Rough figures, taken from calculations and perturbed at random

compound	space group	system	functional	remark	charge-conserving binding energy for W_Hf(+2) + v_Hf(-4) → W_Hf–v_Hf(-2) [eV]
HfZrO4	Pc	W_Hf-V_Hf complex, an ordered alloy	approximate HSE06	W_Hf–v_Hf can rearrange into a lower defect; v_Hf can rearrange into a lower defect; a level of W_Hf–v_Hf may be missing	2.09